compound & space group & functional & mean atomic volume [Å^3/atom] \\
\hline
WCrF7 & P-1, triclinic & ML-r2SCAN+U+rVV10 & 12.8 \\